Surrogate-model predictions

Within ML-estimated HSE06, Cu on Ga's site next to interstitial Na in α-GaN is found to have a binding energy for all-neutral constituents of 3.34 eV. Within surrogate HSE06, Ca on Hf's site next to interstitial Na in HfO2 (Pca21) is found to have a pair binding energy at total charge +1 of 0.33 eV. Interstitial K next to interstitial vanadium (V, which isn't a vacancy) in diamond cubic Si (Fd-3m) was studied in ML-estimated DFT-HSE06, where its binding energy (positive if they attract) (between neutral defects) equals 0.5 eV. Within ML-predicted HSE06, S at a Si site beside B replacing a Si atom in beta-SiC is found to have a fixed-charge binding energy (q = +1) of 1.12 eV.